Surrogate-model predictions

surrogate r2SCAN+rVV10 gives monoclinic NbAs₂ (001)/hexagonal YCu₅ (112̄1) a work per unit area to separate the interface into two free surfaces of 2.87 J m⁻².

surrogate r2SCAN+rVV10 predicts that hexagonal BeO (101̄0)/tetragonal CaHBr (001) has a work per unit area to separate the interface into two free surfaces of 0.26 J m⁻².

surrogate r2SCAN+rVV10 gives cubic Si (110)/cubic TaRuSb (110) a work per unit area to separate the interface into two free surfaces of 2.82 J m⁻².

surrogate r2SCAN+rVV10 gives Ce (001) on top of BaO-terminated BaSnO₃ (001) (cubic perovskite structure) (remark: this method failed a lab check: a work of adhesion's change between two substrates) a reversible work per unit area to separate the interface into two free surfaces of 1.2 J m⁻².